- tetragonal LiOH(001) on top of tetragonal ScVO$_4$(110): ML-r²SCAN+rVV10 with HSE06 band edges valence offset (film less substrate) 1.78 eV
- TaScO$_4$ (C2/c), (010) surface plane: ML-r2SCAN ionization potential 8.18 eV
- Zn$_2$NiFe (I4/mmm): ML-r2SCAN plasma frequency 5.58 eV
- GaScC$_3$ (P6/mmm): ML-r2SCAN formation energy -0.18 eV per atom
- CuLaCaSe$_2$S (Cmcm), Cu hopping between interstitial positions, ion charge: 1, path: the easiest: ML-HSE06 on a learned potential's paths migration barrier 0.32 eV
- Hf (P6$_3$/mmc), isolated Cu solute atom: ML-r2SCAN heat of solution from its element 0.66 eV
- amorphous SiO2/HfO2 with an oxide layer of In, at 3.6×10¹⁴ cations/cm²: ML-r2SCAN (remark: a learned potential made the glass; this method failed a lab check; the HfO2 is largely crystalline) threshold shift -0.168 V
- melt-quenched amorphous La$_{0.67}$Zr$_{0.16}$Hf$_{0.09}$Sc$_{0.08}$O$_{1.625}$: ML-r²SCAN+rVV10 (remark: a learned potential made the glass) formation energy -3.73 eV/atom